A vacant vanadium site in Ga8CrV7O24 (gallium chromium vanadium oxide) (space group P-3m1, trigonal) was studied in ML-r2SCAN with HSE06 band edges (remark: further charges may be stable), where its (+1/0) charge transition level above the VBM equals 0.72 eV.
A B self-interstitial in MgSi2B12 (space group Aem2, orthorhombic) was studied in ML-HSE06 (remark: further charges may be stable), where its (+1/0) charge transition level above the VBM equals 1.68 eV.
Th-site Nb in SrAl2ThO6 (strontium aluminum thorium oxide) (space group I-42m, tetragonal) was studied in ML-r2SCAN with HSE06 band edges (remark: further charges may be stable), where its (+1/0) charge transition level above the VBM equals 3.60 eV.
A vacant Se site in FeSSe (space group P21/c, monoclinic) was studied in ML-r2SCAN with HSE06 band edges (remark: further charges may be stable), where its (+1/0) charge transition level above the VBM equals 0.70 eV.
Within ML-HSE06, Cu-site Nd in Cu2CdGeSe2S2 (space group C2, monoclinic) (remark: further charges may be stable; 4f levels left out) is found to have a (+1/0) charge transition level above the VBM of 1.10 eV.
Interstitial Li in PuInCo4Cu2S8 (space group P21) was studied in ML-HSE06 (remark: further charges may be stable), where its (+1/0) charge transition level above the VBM equals 1.52 eV.
Cr-site P in Y2Cr3O12 (yttrium chromium oxide) (space group Pba2, orthorhombic) was studied in ML-r2SCAN with HSE06 band edges (remark: further charges may be stable), where its (+1/0) charge transition level above the VBM equals 0.66 eV.
Within ML-HSE06, a P self-interstitial in Ga2AsP (space group I-42d, tetragonal) (remark: further charges may be stable) is found to have a (+1/0) charge transition level above the VBM of 0.74 eV.
Interstitial Th in Fr2ThO3 (space group C2/m) was studied in ML-r2SCAN with HSE06 band edges (remark: further charges may be stable), where its (+1/0) charge transition level above the VBM equals 3.86 eV.
Within ML-HSE06, Te on the Mg site in MgCdTe2 (magnesium cadmium telluride) (space group P-4m2, tetragonal) (remark: further charges may be stable) is found to have a (+1/0) charge transition level above the VBM of 0.67 eV.
Within ML-r2SCAN+rVV10 with HSE06 band edges, Sn on In's site in AgZnInSe3 (space group Cm) (remark: further charges may be stable) is found to have a (+1/0) charge transition level above the VBM of 0.90 eV.
Ag-site Sr in AgAsTeO6 (space group P-31c, trigonal) was studied in ML-r2SCAN with HSE06 band edges (remark: further charges may be stable), where its (+1/0) charge transition level above the VBM equals 2.11 eV.
O-site Cl in grossular (Ca3Al2Si3O12) was studied in ML-r2SCAN with HSE06 band edges (remark: further charges may be stable), where its (+1/0) charge transition level above the VBM equals 5.95 eV.
A vacant Sb site in Al6Sb5O18 (space group R-3, rhombohedral) was studied in ML-r2SCAN+rVV10 with HSE06 band edges (remark: further charges may be stable), where its (+1/0) charge transition level above the VBM equals 0.65 eV.
Y-site vanadium in YWN3 (yttrium tungsten nitride) (space group C2/c, monoclinic) was studied in ML-r2SCAN with HSE06 band edges (remark: further charges may be stable), where its (+1/0) charge transition level above the VBM equals 1.59 eV.
O-site Cl in LuNbO4 (lutetium niobium oxide) (space group I41/a, tetragonal) was studied in ML-r2SCAN with HSE06 band edges (remark: further charges may be stable), where its (+1/0) charge transition level above the VBM equals 3.88 eV.